a-HfO2–crystalline Nb3MgC4 interface by ML-DFT (r2SCAN) (remark: a learned potential made the glass; this method failed a lab check) -> gate electrode EWF 3.92 eV
a-Al2O3–crystalline W3AlN4 interface, interfacial oxygen 4.5 nm⁻² by ML-DFT (r2SCAN) (remark: a learned potential made the glass; this method failed a lab check) -> gate electrode EWF 4.66 eV
largely disordered Al3Cu on amorphous ZrO2 by ML-DFT (r2SCAN) (remark: a learned potential made the glass; this method failed a lab check) -> gate electrode EWF 3.59 eV
a-Al2O3–crystalline CrNi interface by ML-DFT (r2SCAN) (remark: a learned potential made the glass; this method failed a lab check) -> gate electrode EWF 4.50 eV
largely disordered LuBe on amorphous HfO2 with 7 O/nm² between them by ML-DFT (r2SCAN) (remark: a learned potential made the glass; this method failed a lab check) -> gate electrode EWF 3.37 eV
a-HfSiO4–AlMo interface, interfacial oxygen 4.5 nm⁻² by ML-DFT (r2SCAN) (remark: a learned potential made the glass; this method failed a lab check) -> gate electrode EWF 4.24 eV
a-Al2O3–Hf3Sr interface, interfacial oxygen 2 nm⁻² by ML-DFT (r2SCAN) (remark: a learned potential made the glass; this method failed a lab check) -> gate electrode EWF 3.22 eV
a-Al2O3–GeHf interface by ML-DFT (r2SCAN) (remark: a learned potential made the glass; this method failed a lab check) -> gate electrode EWF 3.87 eV
a-ZrO2–largely disordered Al3Ru interface, interfacial oxygen 4.5 nm⁻² by ML-DFT (r2SCAN) (remark: a learned potential made the glass; this method failed a lab check) -> gate electrode EWF 3.61 eV
a-Al2O3–crystalline ReZr interface, interfacial oxygen 7 nm⁻² by ML-DFT (r2SCAN) (remark: a learned potential made the glass; this method failed a lab check) -> gate electrode EWF 3.67 eV
a-SiO2–crystalline CdNb interface by ML-DFT (r2SCAN) (remark: a learned potential made the glass; this method failed a lab check) -> gate electrode EWF 3.84 eV
a-ZrO2–CdSr interface by ML-DFT (r2SCAN) (remark: a learned potential made the glass; this method failed a lab check) -> gate electrode EWF 3.54 eV